README: all listed values are machine-learned estimates of what the stated method would give and should not be cited as calculations or measurements. Some random noise has been added.

The work of separation (relaxed, with the impurity staying on whichever surface gives the lower energy) for Bi(0001) on NiSi(111) (MnP type) with a sheet density of 1.2e15 Cl atoms per cm² trapped beneath the film (remark: this method has passed no lab check, and failed one on pairs that react), according to ML-r2SCAN+rVV10, is 1.1 J/m².
If you need the bulk-to-interface transfer energy (dopant energy at the best interface site minus that in the semiconductor) for TiCu₂Al (relaxed from COD 1541231) on Si(110) with an interstitial Au atom at the interface (remark: an idealized interface), ML-DFT (r2SCAN) gives about -3.1 eV.
Checked the ML-hybrid DFT (HSE06) binding energy (positive if they attract) (between neutral defects) for the (Ba_Hf–As_O) defect complex in m-hafnium(IV) oxide and got 3.4 eV.
ML-DFT (r2SCAN) puts the bulk-to-interface segregation energy for an interface between ScP and Si(001) containing S on a host lattice site (remark: an idealized interface) at -2.1 eV.
If you need the interface segregation energy (referenced to the dopant inside the semiconductor, negative if the best interface site attracts it) for Al at an interstitial site at the boundary between Si(110) and a film of Yb (remark: an idealized interface), ML-DFT (r2SCAN) gives -2.8 eV.
The entry for N-ended Ta₂N(-12-11) (ε-Fe2N type) coated with Sr(111), with 8.8 atoms/nm² of Al at the boundary (remark: this method has passed no lab check, and failed one on pairs that react) records the ML-r2SCAN+rVV10 interfacial work of separation (both surfaces relaxed, impurity retained by the one that binds it more strongly) as 2.1 J/m².
Within ML-hybrid DFT (HSE06), the binding energy E_b (neutral pair from neutral constituents, isolated defects minus complex) for Ge on Si's site next to interstitial Pd in 3C-SiC (F-43m) comes to 0.54 eV.
The binding energy for neutral pair from neutral constituents (isolated defects minus complex) for Ag on In's site next to Te on As's site in CuAu-I ordered InGaAs2 (P-4m2, an ordered alloy), according to ML-hybrid DFT (HSE06), is 1.06 eV.
Note that the ML-hybrid DFT (HSE06) binding energy of the complex (neutral defects, energy cost of separating the pair) for the Na<sub>i</sub>-Zr<sub>i</sub> associate in rhombohedral lanthanum aluminium oxide (R-3c, No. 167) is 0.7 eV.
For the (Cr_Ga + Mo_i) complex in CuAu-type In0.5Ga0.5As (atomically ordered alloy), the binding energy (positive if they attract) (between neutral defects) at the ML-hybrid DFT (HSE06) level of theory is 1.8 eV.
Estimated dopant segregation energy (best interface site relative to the semiconductor interior, negative if the interface is preferred) for Zn occupying one Si site at the buried interface of Yb-covered Si(111) (remark: an idealized interface) (ML-DFT (r2SCAN)): -1.4 eV.
For Pd(001)/Li₃PO₄(010) (lithiophosphate type) with B at 3.4 atoms per nm² between film and substrate (remark: this method failed a lab check: a work of adhesion's change between two substrates), the relaxed separation energy per unit area expected from ML-r2SCAN+rVV10 is 0.90 J/m².
In the ML-hybrid DFT (HSE06) description of a complex of one vacancy and two Te on adjoining lattice sites in diamond cubic Si (Fd-3m) after capturing interstitial S, the trap binding energy (last interstitial only, all species neutral, positive if trapped) is 3.3 eV.
